None of the values below was calculated or measured; each is a machine-learned estimate of what the named method would yield. Some random noise has been added.

We consider Ge substituting for Si in the interfacial region of amorphous SnO<sub>2</sub>/Si(100) (remark: an idealized interface; a learned potential made the glass), for which the estimated DFT-r2SCAN best-site segregation energy (interface minus semiconductor interior) is about -0.1 eV.
System: Mg on the Si sublattice at an interface site in the amorphous B<sub>0.9</sub>Hf<sub>0.1</sub>O<sub>1.55</sub>/Si(100) stack (remark: an idealized interface; a learned potential made the glass); functional: estimated DFT-r2SCAN; dopant segregation energy: about -1.0 eV.
As for the Sb_Ge substitutional defect at the plane of contact between amorphous Tm<sub>0.9</sub>Zn<sub>0.1</sub>O<sub>1.45</sub> and Ge(100) (remark: an idealized interface; a learned potential made the glass), the segregation energy per dopant atom with estimated DFT-r2SCAN comes out at -1.19 eV.
The interface segregation energy that estimated DFT-r2SCAN assigns to Ge occupying one Si site at the interface of Si(110) with an overlayer of Mo<sub>2</sub>C (remark: an idealized interface) is 0.0 eV.
Modelling Mo<sub>3</sub>Ge on Si(111) with interstitial O at the interface (remark: an idealized interface) with estimated DFT-r2SCAN, one finds that the segregation energy (dopant energy at the best interface site minus that inside the semiconductor) is 0.2 eV.
Evaluating the bulk-to-interface segregation energy for an interface between Ti<sub>5</sub>Sn<sub>3</sub> and Si(111) containing Mo at an interstitial site (remark: an idealized interface) with estimated DFT-r2SCAN gives -3.5 eV.
System: the Ru_i defect at the interface between NbGe<sub>2</sub> (CrSi2 type) and Si(110) (remark: an idealized interface); functional: estimated DFT-r2SCAN; segregation energy: -2.7 eV.
Estimated segregation energy per atom (most stable interface position minus a position inside the semiconductor) for an extra Pt atom between lattice sites in the interfacial region of ZrPt<sub>3</sub>/Si(111) (remark: an idealized interface) (estimated DFT-r2SCAN): -2.7 eV.
Going by estimated DFT-r2SCAN, the best-site segregation energy (interface minus semiconductor interior) for the Ca<sub>5</sub>Ge<sub>3</sub> (relaxed from COD 1525750)/Si(110) interface with one Pt atom in an interstitial position (remark: an idealized interface) should be -2.81 eV.
In the estimated DFT-r2SCAN description of W at an interstitial site at the buried interface of NiGa-covered SiGe(110) (remark: an idealized interface), the dopant segregation energy (best interface site relative to the semiconductor interior, negative if the interface is preferred) is -2.5 eV.
In estimated DFT-r2SCAN, the segregation energy (dopant energy at the best interface site minus that inside the semiconductor) associated with an interface between Pt and Ge(100) containing In substituting for Ge (remark: an idealized interface) is -1.1 eV.
The predicted dopant segregation energy (positive if the dopant prefers the semiconductor interior to every interface site) for interstitial Sc at the TiNi (relaxed from COD 9010010)/SiGe(110) interface (remark: an idealized interface), using estimated DFT-r2SCAN, is about -3.0 eV.
Note on substitutional Se on the Si site at the interface of Si(100) with an overlayer of Au<sub>2</sub>Ga (remark: an idealized interface): best-site segregation energy with estimated DFT-r2SCAN is -2.1 eV.
System: an extra N atom between lattice sites sitting between the Yb film and the Si(100) surface (remark: an idealized interface); functional: estimated DFT-r2SCAN; segregation energy (negative when the best interface site is more stable than a site inside the semiconductor): -2.7 eV.
For the interface segregation energy for an interface between TiSi (FeB type) and Ge(110) containing one Pt atom in an interstitial position (remark: an idealized interface), the estimated DFT-r2SCAN value is -2.39 eV.
